ML-DFT-r2SCAN gives the yttrium copper silver oxide Y2CuAgO4 (P-6m2, No. 187) a hole effective mass m_h* of 3.8 m0.
ML-DFT-r2SCAN predicts that Ga(SeO4)F (C2/m, No. 12) has a hole effective mass m_h* of 4.0 m0.
ML-DFT-r2SCAN gives BaFeAlO4 (Imma) a hole effective mass m_h* of 2.63 m0.
ML-r²SCAN+rVV10 predicts that the sodium strontium tin sulfide Na2Sr3SnS12 (Pm, No. 6) has a hole effective mass m_h* of 1.57 m0.